| Compound | Space group | Functional | Result |
|---|---|---|---|
| Zn4Pd2Y | P4_2/mnm | ML-r²SCAN | plasma energy 5.2 eV |
| Au4La | Imma | ML-r²SCAN | plasma energy 3.9 eV |
| FeNi9In2 | P4/mmm | ML-r²SCAN | plasma energy 4.3 eV |
| Mg3Al5Pd2Rh | C2/m | ML-r²SCAN | plasma energy 5.1 eV |
| AgPdSrAs2 | P4/nmm | ML-r²SCAN | plasma energy 4.0 eV |
| Ag5Rh2Ga | I4/mmm | ML-r²SCAN | plasma energy 4.6 eV |
| AuNi2Si3 | Fmmm | ML-r²SCAN | plasma energy 5.1 eV |
| GaAu3Y2 | Pmm2 | ML-r²SCAN | plasma energy 4.8 eV |
| Ba2PdMg4 | Cmmm | ML-r²SCAN | plasma energy 3.5 eV |
| Ir2Mg2Ge | Cm | ML-r²SCAN | plasma energy 3.7 eV |
| Ti4RuZn3 | P4/mmm | ML-r²SCAN | plasma energy 2.0 eV |
| Zn7V2Nb22C8 | Cmcm | ML-r²SCAN | plasma energy 2.0 eV |
| RhFe6Cr2 | Immm | ML-r²SCAN | plasma energy 3.3 eV |
| ordered ScTi0.5Hf0.5N2 | P2/m | ML-r²SCAN | plasma energy 5.6 eV |
| Pb2FeZn5 | P6/mmm | ML-r²SCAN | plasma energy 3.7 eV |
| La3CoSc2 | Cm | ML-r²SCAN | plasma energy 1.9 eV |
| L21 GaFeNi2 | - | ML-r²SCAN | plasma energy 6.4 eV |
| FeNb4Hf2Sb4P | P3m1 | ML-r²SCAN | plasma energy 2.0 eV |
| Co4YCaGe4 | P4/mmm | ML-r²SCAN | plasma energy 3.2 eV |
| GaHoBa2 | Imm2 | ML-r²SCAN | plasma energy 2.0 eV |
| Pd5Cu2Ag5 | C2/m | ML-r²SCAN | r2SCAN plasma frequency 5.7 eV |
| PtCoB | Fdd2 | ML-r²SCAN | plasma energy 2.8 eV |
| Au3Pd12Mo2Hf | P2/m | ML-r²SCAN | plasma energy 3.5 eV |
| SnSc6Ge2S3 | C2/m | ML-r²SCAN | plasma energy 2.8 eV |